Surrogate-model predictions

Task: estimate the ML-r²SCAN+rVV10 result for a cubic ZrW2 (100)/cubic MgIn2S4 (100) stack (remark: this method failed a lab check: work of separation).
Answer: work of separation 3.54 J/m²